Machine-learning estimates for materials that may not exist (not calculations).

Calculations on the CuAu(101)/corundum-type Ga2O3(11−20) interface with ML-r2SCAN+rVV10 yield an interfacial distance of 1.94 angstrom.
Calculations on the Ti(0001)/Sc2O3(110) interface with ML-r2SCAN+rVV10 yield an interfacial distance of 1.31 angstrom.
With ML-r2SCAN+rVV10, we obtain for the K(110)/Nb2O5(111) interface an interfacial distance of 1.30 angstrom.
Calculations on Pt(111) on Ni2B(101) (CuAl2 structure) with ML-r2SCAN+rVV10 yield an interfacial distance of 1.75 angstrom.
With ML-r2SCAN+rVV10, we obtain for Pd(001) on AlN(10−10) (wurtzite structure) an interfacial distance of 1.98 angstrom.
With ML-r2SCAN+rVV10, we obtain for the CuZn(110)/Al-terminated LiAlO2(101) interface an interfacial distance of 1.68 angstrom.
Calculations on the CuZn(110)/Al2SiO5(001) interface with ML-r2SCAN+rVV10 yield an interfacial distance of 1.95 angstrom.
Calculations on the Cu(001)/MgSiN2(100) interface with ML-r2SCAN+rVV10 yield an interfacial distance of 1.90 angstrom.
With ML-r2SCAN+rVV10, we obtain for the CuZn(110)/CaCO3(10−14) interface an interfacial distance of 2.40 angstrom.
With ML-r2SCAN+rVV10, we obtain for Ga(010) on PtSi(011) (MnP structure) an interfacial distance of 1.66 angstrom.
Calculations on the Au(001)/ZrC(001) interface with ML-r2SCAN+rVV10 yield an interfacial distance of 2.33 angstrom.
Calculations on the Li(110)/NiGe(111) interface with ML-r2SCAN+rVV10 yield an interfacial distance of 1.46 angstrom.
Calculations on the RuAl(110)/MoO2(010) interface with ML-r2SCAN+rVV10 yield an interfacial distance of 1.35 angstrom.
Calculations on the Mo(110)/C54-type TiSi2(010) interface with ML-r2SCAN+rVV10 yield an interfacial distance of 1.84 angstrom.
Calculations on the K(110)/C54-type TiSi2(111) interface with ML-r2SCAN+rVV10 yield an interfacial distance of 2.22 angstrom.
Calculations on the Ag(001)/MgWO4(010) interface with ML-r2SCAN+rVV10 yield an interfacial distance of 2.44 angstrom.
With ML-r2SCAN+rVV10, we obtain for the Co(0001)/MoSi-terminated Mo3Si(001) interface an interfacial distance of 1.82 angstrom.
With ML-r2SCAN+rVV10, we obtain for the Pt(001)/YF3(001) interface an interfacial distance of 2.17 angstrom.
With ML-r2SCAN+rVV10, we obtain for CuPd(110) on BaWO4(101) (scheelite structure) an interfacial distance of 2.29 angstrom.
With ML-r2SCAN+rVV10, we obtain for Os(0001) on SnO2(101) (rutile structure) an interfacial distance of 1.79 angstrom.
With ML-r2SCAN+rVV10, we obtain for W(110) on TaN(110) (rock salt structure) an interfacial distance of 2.04 angstrom.
Calculations on the Bi(0001)/Hf-terminated SrHfO3(101) interface with ML-r2SCAN+rVV10 yield an interfacial distance of 2.68 angstrom.
With ML-r2SCAN+rVV10, we obtain for the Os(0001)/Ta2C(01−11) interface an interfacial distance of 2.14 angstrom.
Calculations on Hf(0001) on Y2Si2O7(110) (thortveitite structure) with ML-r2SCAN+rVV10 yield an interfacial distance of 1.79 angstrom.
With ML-r2SCAN+rVV10, we obtain for the Ag(111)/Nb2O5(111) interface an interfacial distance of 2.09 angstrom.
With ML-r2SCAN+rVV10, we obtain for the Ni(111)/B-terminated TiB2(0001) interface an interfacial distance of 1.73 angstrom.
With ML-r2SCAN+rVV10, we obtain for the CuPd(110)/TiN(001) interface an interfacial distance of 2.27 angstrom.
With ML-r2SCAN+rVV10, we obtain for the Ga(010)/MoSi2(001) interface an interfacial distance of 1.96 angstrom.
Calculations on the Al(001)/YTaO4(−111) interface with ML-r2SCAN+rVV10 yield an interfacial distance of 1.61 angstrom.
Calculations on the Cr(110)/SnO(001) interface with ML-r2SCAN+rVV10 yield an interfacial distance of 2.34 angstrom.
Calculations on Pt(111) on V-ended V2AlC(0001) (211 MAX structure) with ML-r2SCAN+rVV10 yield an interfacial distance of 2.14 angstrom.
Calculations on the Al(001)/MoB2(10−14) interface with ML-r2SCAN+rVV10 yield an interfacial distance of 1.73 angstrom.